a-In0.8Sr0.2O1.2N0.13 gate dielectric on Si | ML-r2SCAN with hybrid band edges, after melting in r2SCAN (remark: this method failed a lab check) | ΔEc (In0.8Sr0.2O1.2N0.13 relative to Si) -1.11 eV
amorphous Zr0.7Al0.3O1.59N0.18 on monolayer WSe2 | ML-r2SCAN with hybrid band edges (remark: a learned potential made the glass; this method failed a lab check) | ΔEc (Zr0.7Al0.3O1.59N0.18 relative to WSe2) 1.11 eV
a-Al2Sr2O5 gate dielectric on Si | ML-r2SCAN with hybrid band edges (remark: a learned potential made the glass; this method failed a lab check) | ΔEc (Al2Sr2O5 relative to Si) 1.58 eV
amorphous Sc2Mg2O5 on 4H-SiC | ML-r2SCAN with hybrid band edges (remark: a learned potential made the glass; this method failed a lab check) | ΔEc (Sc2Mg2O5 relative to 4H-SiC) 0.47 eV
a-Si0.8B0.2O1.63N0.18 gate dielectric on 1L-WS2 | ML-r2SCAN with hybrid band edges (remark: a learned potential made the glass; this method failed a lab check) | ΔEc (Si0.8B0.2O1.63N0.18 relative to WS2) 2.82 eV
a-Y0.9Sm0.1O1.5 gate dielectric on 1L-MoSe2 | ML-r2SCAN with hybrid band edges (remark: a learned potential made the glass; this method failed a lab check; 4f levels left out) | ΔEc (Y0.9Sm0.1O1.5 relative to MoSe2) 2.97 eV
amorphous Al2O3 on GaP | ML-r2SCAN with hybrid band edges (remark: a learned potential made the glass; this method failed a lab check) | ΔEc (Al2O3 relative to GaP) 1.77 eV
amorphous AlTaO4 on InGaAs2 | ML-r2SCAN with hybrid band edges (remark: a learned potential made the glass; this method failed a lab check) | ΔEc (AlTaO4 relative to InGaAs2) 2.54 eV